Machine-learning estimates, not calculations

{"compound": "baddeleyite-type HfO2", "system": "Si_Hf-Li_i", "method": "surrogate DFT-HSE06", "binding energy (positive if they attract) (between neutral defects) [eV]": 1.8}
{"compound": "Si", "system": "Ru_Si-Li_i", "method": "estimated DFT-HSE06", "binding energy (positive if they attract) (Fermi level at mid-gap) [eV]": 0.12}
{"compound": "GaN", "system": "pair made of a F dopant on a N site and an interstitial vanadium atom", "method": "ML-predicted DFT-HSE06", "binding energy (positive if they attract) (F_N(0) + vanadium_i(0) → F_N–vanadium_i(0)) [eV]": 1.13}
{"compound": "zinc-blende SiGe", "space_group": "F-43m", "system": "C on Si's site next to F on Ge's site, an ordered alloy", "method": "estimated DFT-HSE06", "binding energy (positive if they attract) (C_Si(0) + F_Ge(+1) → C_Si–F_Ge(+1)) [eV]": 0.93}
{"compound": "wurtzite AlN", "space_group": "P63mc", "system": "vacancy of Al next to interstitial Li", "method": "ML-DFT-HSE06", "binding energy (positive if they attract) (v_Al(-1) + Li_i(+1) → v_Al–Li_i(0)) [eV]": 2.45}
{"compound": "OZn", "system": "Mo_Zn-Ni_Zn", "method": "estimated DFT-HSE06", "binding energy (positive if they attract) (between neutral defects) [eV]": 0.12}
{"compound": "hexagonal GeO2", "system": "Fe_Ge-P_Ge", "method": "ML-predicted DFT-HSE06", "binding energy (positive if they attract) (between neutral defects) [eV]": 3.52}
{"compound": "beta-CSi", "system": "P_C-Fe_i", "method": "surrogate DFT-HSE06", "binding energy (positive if they attract) (between neutral defects) [eV]": 0.12}
{"compound": "theta-Al2O3", "space_group": "C2/m, monoclinic", "system": "Mg_Al-Mg_Al", "method": "ML-predicted DFT-HSE06", "binding energy (positive if they attract) (Mg_Al(0) + Mg_Al(+1) → Mg_Al–Mg_Al(+1)) [eV]": 0.46}
{"compound": "β-Si3N4", "space_group": "P63/m", "system": "C on Si's site next to Na on Si's site", "method": "estimated DFT-HSE06", "binding energy (positive if they attract) (C_Si(0) + Na_Si(-1) → C_Si–Na_Si(-1)) [eV]": 1.68}
{"compound": "monoclinic O2Zr", "system": "Al_Zr-Ta_Zr", "method": "ML-predicted DFT-HSE06", "binding energy (positive if they attract) (Al_Zr(-1) + Ta_Zr(0) → Al_Zr–Ta_Zr(-1)) [eV]": 0.09}
{"compound": "cubic CaF2", "system": "Zr_Ca-V_Ca", "method": "ML-DFT-HSE06", "binding energy (positive if they attract) (Zr_Ca(+2) + v_Ca(0) → Zr_Ca–v_Ca(+2)) [eV]": 0.51}